Machine-learning estimates, not calculations

| Compound | Functional | Remark | Work of separation [J/m²] |
|---|---|---|---|
| P3221 SiO2(01-11) on Pmn21 Cu2MgSiS4(010) | ML-r2SCAN+rVV10 | - | 0.68 |
| Fm-3m Pd(100) on P42/n Zr3Si(100) | ML-r2SCAN+rVV10 | - | 4.77 |
| Fm-3m LaH2(111) on I41/amd ThCl4(101) | ML-r2SCAN+rVV10 | this method failed a lab check: work of separation | 0.64 |
| Pm-3m PrHg(110) on Pnma CaSnO3(100) | ML-r2SCAN+rVV10 | this method failed a lab check: work of separation | 2.27 |
| Fd-3m LaMg2(100) on F-43m TmNiSb(100) | ML-r2SCAN+rVV10 | this method failed a lab check: work of separation | 2.19 |
| R-3m B13C2(01-12) on Pnma PdSi(011) | ML-r2SCAN+rVV10 | - | 3.04 |
| Pnnm FeP2(101) on Pbca PdSe2(001) | ML-r2SCAN+rVV10 | - | 1.37 |
| Fm-3m Ir(110) on Pnma LaInO3(110) | ML-r2SCAN+rVV10 | this method failed a lab check: work of separation | 2 |
| Fm-3m TiN(100) on Fm-3m Cu(100) | ML-r2SCAN+rVV10 | - | 1.76 |
| Fm-3m Cs2SnCl6(100) on P21/c La2SiO5(100) | ML-r2SCAN+rVV10 | - | 0.35 |
| Pmn21 AgCd2GaS4(100) on Fm-3m Na2Se(110) | ML-r2SCAN+rVV10 | - | 0.58 |
| I-42d CuInTe2(103) on F-43m InAs(110) | ML-r2SCAN+rVV10 | - | 0.67 |
| Pmmn Cu3Sn(100) on C2/m NbSb2(20-1) | ML-r2SCAN+rVV10 | - | 1.64 |
| R-3 ScCl3(0001) on P63mc GaN(0001)B | ML-r2SCAN+rVV10 | - | 0.33 |
| Pm-3m HfRu(100) on Fm-3m ZrC(100) | ML-r2SCAN+rVV10 | - | 4.82 |
| I4/mcm Hf2Ge(211) on Pm-3m NbRh3(100) | ML-r2SCAN+rVV10 | - | 4.82 |